Predictions of a model fitted to DFT for known or invented materials (not first-principles results):

When ScAl3N4 (Cm) is calculated with ML-r²SCAN (remark: without LO-TO splitting), the ω_max(Γ) is 754 cm^-1.
When the (110) surface of Sr3Mg5NiPt2 (Immm) is calculated with ML-r²SCAN, the ΔE_ads(CH3) at the r²SCAN level is 0.18 eV.
When Ba3SrSn2O9 (C2/c) is calculated with ML-r²SCAN and HSE06, the high-frequency relative permittivity is 3.61.
We ran ML-r²SCAN on SrScRhO4 (I-4m2) (calculated at 300 K) and found that its lattice thermal conductivity κ_l in the absence of isotopic disorder is 6.2 W/mK.
When the (010) facet of Ba2SrRe3O9 (Pc) is calculated with ML-r²SCAN, the ionization potential is 3.70 eV.
We ran ML-HSE06 on Ba12CdTeS3N6 (P-1) and found that its estimated bandgap is 1.59 eV.
When the amorphous Ba2Y2O5/4H-SiC heterojunction is calculated with ML-r²SCAN with hybrid band edges (remark: a learned potential made the glass; this method failed a lab check), the CBO (barrier for electrons) is -0.29 eV.
We ran ML-r²SCAN on TaRu/6H-SiC(000-1) and found that its interface energy per unit area is 1.21 J/m².
We ran ML-r²SCAN on Li2GaBSe4 (I-4) (calculated at 300 K) and found that its lattice thermal conductivity κ_l in the absence of isotopic disorder is 8.1 W/mK.
We ran ML-r²SCAN on the (100) facet of K2InAsTe4 (I-4) and found that its ionization potential is 5.24 eV.
We ran ML-r²SCAN+rVV10 on La-Si-O-N glass (cation ratio La:Si = 63:37, N/(N+O) = 0.21) (remark: a learned potential made the glass) and found that its elastic modulus (E) is 84 GPa.
When the (2-1-13) facet of LaAg3Se3 (R-3) is calculated with ML-r²SCAN+rVV10, the ionization potential is 5.17 eV.
We ran ML-HSE06+SOC on the In0.375Al0.625As0.4375Sb0.5625–Al0.8125In0.1875As heterointerface, strained to InP (001) (remark: this method failed a lab check) and found that its conduction band offset ΔE_c (positive if lower in the first layer) is -0.20 eV.
When monolayer SnSe in contact with NbS2 is calculated with ML-r²SCAN+rVV10, the W_ad (unrelaxed) is 0.49 J/m².
When P63/mmc BaAgSb(0001) on P4/nmm PrOBr(001) is calculated with ML-r²SCAN+rVV10 with HSE06 band edges (remark: 4f levels left out), the valence band offset ΔE_v (positive if lower in the substrate) is 5.23 eV.
We ran ML-r²SCAN+rVV10 on hexagonal ZnO(0001)A on top of trigonal MgBe2N2(0001) (remark: this method failed a lab check) and found that its work of separation is 1.87 J/m².
We ran ML-r²SCAN+rVV10 with HSE06 band edges on a film of cubic SrTiO3(110) on orthorhombic BaSi2O5(100) and found that its valence band offset ΔE_v (positive if lower in the substrate) is 0.34 eV.
When Mg2S2Cl3 (P63mc) is calculated with ML-r²SCAN, the estimated bandgap is 1.96 eV.
We ran ML-r²SCAN+rVV10 with HSE06 band edges on monolayer ZrS3 on NbSe2 (remark: this method failed a lab check) and found that its E_c − E_F at the interface is 1.06 eV.
When the (010) facet of La3In4Ga2As6 (C2/c) is calculated with ML-r²SCAN, the specific surface energy is 0.67 J/m².
We ran an ML model of a dielectric-dependent hybrid+SOC on the SrSnO3–Ba0.5Pb0.5HfO3 heterointerface, strained to KTaO3 (001) (remark: this method failed a lab check) and found that its valence band offset ΔE_v (positive if lower in the second layer) is -1.21 eV.
We ran ML-r²SCAN on a learned potential's paths on V_Zn migration in Zn8In5Fe2AuO20 (P63/mmc) (ion charge: 2, path: the easiest) and found that its migration energy is 1.16 eV.
When NH4PbCl3 (Pnma) is calculated with ML-r²SCAN+rVV10, the ΔH_f is -0.93 eV/atom.
When the interface between crystalline Ta3TiN4 and amorphous ZrO2 is calculated with ML-r²SCAN (remark: a learned potential made the glass; this method failed a lab check), the effective work function is 3.97 eV.